ML-r²SCAN gives Cu2MgGa [Cmcm, #63] a shear modulus G of 45.7 GPa. ML-r²SCAN predicts that Ti4InSn [C2/m, #12] has a shear modulus G of 64 GPa. ML-r2SCAN+rVV10 predicts that Ba2Cd6Te10S3 [C2] has a shear modulus G of 12.8 GPa. ML-r2SCAN+rVV10 predicts that MnAlTe4 [P2/m, #10] has a shear modulus G of 12.4 GPa. ML-r2SCAN+rVV10 predicts that Cs8Sn4Te3Se9 [P-1, #2] has a shear modulus G of 5.3 GPa. ML-r²SCAN predicts that CaLaPd4Pt4 [I4mm, #107] has a shear modulus G of 52 GPa. ML-r²SCAN gives Zn4Be3Si3O12Te [P-43n, #218] a shear modulus G of 59 GPa. ML-r2SCAN+rVV10 predicts that MgZr3Os2 [P4/mmm, #123] has a shear modulus G of 74 GPa. ML-r2SCAN+rVV10 predicts that KW3AuSe11 [Cmcm, #63] has a shear modulus G of 13.4 GPa. ML-r²SCAN predicts that AgCdPO4 [P-1] has a shear modulus G of 25.8 GPa. ML-r2SCAN+U gives MnSbVO6 [P-1, #2] a shear modulus G of 63 GPa. ML-r2SCAN+rVV10 predicts that SrCaMgAs2 [Cmc21, #36] has a shear modulus G of 31.9 GPa. ML-r²SCAN predicts that BaRaHf2O6 [P-1] has a shear modulus G of 68 GPa. ML-r2SCAN+rVV10 predicts that Li4LuMg4Sb18P3 [Cc, #9] has a shear modulus G of 16.5 GPa. ML-r²SCAN predicts that Ta3Nb2Au [P4/mmm, #123] has a shear modulus G of 51 GPa. ML-r2SCAN+rVV10 gives CuTiRuO6 [P4/nmm, #129] a shear modulus G of 86 GPa. ML-r²SCAN gives Ca9Mg2Al2Pt [P2, #3] a shear modulus G of 12.7 GPa. ML-r²SCAN gives NaBSe2O8 [I-4, #82] a shear modulus G of 22.7 GPa. ML-r2SCAN+rVV10 gives Ra2BiTaO6 [C2/m] a shear modulus G of 52 GPa. ML-r²SCAN predicts that CaScAu2 [Fm-3m] has a shear modulus G of 27.6 GPa. ML-r²SCAN predicts that ScZrPt2 [Cmcm] has a shear modulus G of 49.0 GPa. ML-r²SCAN predicts that ScPt4Au [P4/mmm] has a shear modulus G of 64 GPa. ML-r2SCAN+rVV10 gives PrCdSbO [P4/nmm, #129] a shear modulus G of 31.0 GPa. ML-r²SCAN predicts that MnGeNiIn [F-43m] has a shear modulus G of 25.6 GPa. ML-GGA-PBEsol predicts that LaZnGa2AlP4O [P3m1, #156] has a shear modulus G of 49.0 GPa. ML-r²SCAN predicts that Sc2RhSi [P21/m, #11] has a shear modulus G of 39.9 GPa. ML-r²SCAN gives Tb2YSc3 [P-1, #2] a shear modulus G of 26.1 GPa. ML-r2SCAN+rVV10 predicts that Sr2HgS3 [Pnma] has a shear modulus G of 26.6 GPa. ML-r²SCAN predicts that TiMgInPb [Pmmm, #47] has a shear modulus G of 33.4 GPa. ML-r²SCAN gives Hf6Co5Ni [Immm, #71] a shear modulus G of 78 GPa. ML-r²SCAN gives CrIn2Mo3 [P-3m1] a shear modulus G of 60 GPa. ML-r2SCAN+U gives KIn21O32 [C2] a shear modulus G of 52 GPa.